Estimates, from a fitted model

Columns: ML-estimated band gap [eV]; ML-estimated thermal conductivity κ [W/(m K)]; ML-estimated melting point [K]; ML-estimated ε_∞; ML-estimated bulk modulus [gigapascals]
Y0.1Sc0.9PO4 is 6.94, 8.4, 1800, 3.31, 150
Li2TiCO5 is 4.05, 2.87, 1100, 3.35, 64
La0.89Y0.11H3 is 2.02, 3.47, 1300, 8.5, 68
Ba6Al3Hg3BiTe15 is 1.12, 0.407, 1200, 8.2, 31
Na2HgGe2S6 is 2.69, 0.87, 850, 4.77, 26
Ga0.92In0.08CdSbSe is 0.96, 3.33, 1100, 9.7, 54
VReS4 is 0.77, 13.3, 1300, 15.6, 55
Yb0.9Nd0.1Sb2S4 is 1.04, 0.87, 1100, 9.8, 41